H29C19SN5O6 (R3), (11-20) surface, from the bulk band edges by ML-r2SCAN+rVV10 → ionization potential 5.7 eV